Predictions of a model fitted to DFT for possibly hypothetical materials (not first-principles results)

Compound	Symmetry	Functional	Result
RuGa/β-Ga₂O₃(001) Schottky contact	-	ML-r2SCAN meta-GGA	γ_int 1.42 J m-2
ZnO2	I4/mmm	ML-PBE0	high-frequency dielectric constant ε∞ 3.49